Please note that all values here are machine-learned estimates of the indicated method's results, not actual calculations or measurements. Some random noise has been added.

Estimated dopant segregation energy (best interface site relative to the semiconductor interior, negative if the interface is preferred) for N on a host lattice site sitting between the Ca5Ge3 (relaxed from COD 1525750) film and the Si(001) surface (remark: an idealized interface) (estimated r2SCAN): about -2.7 eV.
The table lists the estimated r2SCAN dopant segregation energy (best interface site relative to the semiconductor interior, negative if the interface is preferred) for an extra Li atom between lattice sites sitting between the Au3Cu film and the Si(001) surface (remark: an idealized interface) as -0.97 eV.
Estimated r2SCAN | the Mo_i defect at the Nb/Ge(111) interface (remark: an idealized interface) | segregation energy (negative when the best interface site is more stable than a site inside the semiconductor) | about -4.2 eV
Checked the estimated r2SCAN interfacial dopant segregation energy for Er on Si(111) with one W atom in an interstitial position at the interface (remark: an idealized interface) and got -1.12 eV.
Result for Pd on the Al sublattice with one As atom in place of a host O atom as its nearest neighbour in θ-Al2O3, estimated HSE06 level, association energy (energy released on pairing, with all species neutral): 1.7 eV.
According to estimated HSE06, the neutral binding energy (referenced to the two isolated neutral defects, positive if pairing is favoured) for the nearest-neighbour pair of the Zn_Si substitutional defect and interstitial vanadium in Si equals about 2.4 eV.
Q: What is the estimated r2SCAN minimum segregation energy (interface minus semiconductor interior, at the most favourable site) for N occupying one Si site in the interfacial region of PtTe2 (relaxed from COD 1537197)/Si(110) (remark: an idealized interface)? A: -1.4 eV.
Density functional theory with estimated HSE06 puts the binding energy (cost of moving the two defects far apart, all species neutral) for Ge occupying one W site next to a vacancy on the W sublattice in monolayer WSe2 at 0.6 eV.
Applied to the Nb(110)/CrB-type NbB(111) interface with Cr at 0.94 monolayer coverage (remark: this method has passed no lab check, and failed one on pairs that react), estimated r2SCAN+rVV10 gives the interfacial work of separation as about 4.72 J/m2.
Density functional theory with estimated HSE06 puts the binding energy (separated minus paired, all defects neutral) for Ag at an interstitial site in the first coordination shell of the Ta_Ge substitutional defect in SiGe (F-43m) at about 1.3 eV.
The entry for one La atom in place of a host Be atom and interstitial Nb in adjacent positions in the wurtzite BeO lattice records the estimated HSE06 binding energy (separated minus paired, all defects neutral) as about 0.74 eV.
The relaxed separation energy per unit area that estimated r2SCAN+rVV10 assigns to the Al(001)/Ti-ended TiB2(0001) (aluminium diboride structure) interface after the addition of 12.6 Mg atoms per square nanometre (remark: this method has passed no lab check, and failed one on pairs that react) is about 1.83 J/m².
For the film-substrate work of separation (including relaxation, with the impurity remaining on the surface where it is more stable) for Ag(001) in contact with HfO2(210) (polar orthorhombic hafnia structure) across an interface containing Al at an areal density of 7.0 nm^-2 (remark: this method failed a lab check: a work of adhesion's change between two substrates), the estimated r2SCAN+rVV10 value is about 2.05 J/m².
Estimated r2SCAN puts the dopant segregation energy (best interface site relative to the semiconductor interior, negative if the interface is preferred) for a single H interstitial placed at the TaPt2-on-Si(001) interface (remark: an idealized interface) at -1.47 eV.
Modelling one Ag atom in place of a host B atom next to a single Cr interstitial in zinc-blende BAs (remark: all defects neutral) with estimated HSE06, one finds that the defect-defect binding energy is 2.5 eV.
Turning to zinc-blende AlAs with the Bi-on-As substitution sitting right next to Ca substituting for Al, the estimated HSE06 defect binding energy (pair and separate parts all uncharged, positive means bound) amounts to -0.1 eV.
Based on estimated HSE06, the neutral-pair binding energy for BAs (F-43m) with substitutional Si on the B site sitting right next to a vacancy left by a missing B atom is estimated at 1.41 eV.
